formula & symmetry & system & method & work function φ [eV] \\
\hline
ZrMn4Si2 & P42/mnm & (110) surface & ML-r2SCAN & 3.93 \\
BaCu$_{5}$As$_{3}$ & No. 63 & (100) surface plane & ML-r2SCAN & 4.03 \\